Estimates for ideal, clean interfaces

Within ML-predicted r2SCAN+rVV10, cubic VN (100) grown on cubic BaO (100) (remark: this method failed a lab check: work of separation) is found to have a work of separation W_sep of 0.8 J/m2.
tetragonal MgF2 (100) grown on 2H-AgAlO2 (10-10) was studied in ML-predicted r2SCAN+rVV10, where its work of separation W_sep equals 0.4 J/m2.
Within ML-predicted r2SCAN+rVV10, tetragonal W2B (101) grown on CsCl-type HoHg (111) is found to have a work of separation W_sep of 3.4 J/m2.
Within ML-predicted r2SCAN+rVV10, hexagonal Hf3Al3C5 (0001) grown on hexagonal perovskite Ba5Nb4O15 (0001) (remark: this method failed a lab check: work of separation) is found to have a work of separation W_sep of 2.1 J/m2.